Estimates for ideal, clean interfaces

- cubic Ge(110)/α-Mg3Sb2(0001): surrogate r2SCAN+rVV10 work of separation 1.08 J/m²
- α-Pa(110)/cubic Si(100): surrogate r2SCAN+rVV10 (remark: this method failed a lab check: work of separation) work of separation 3.24 J/m²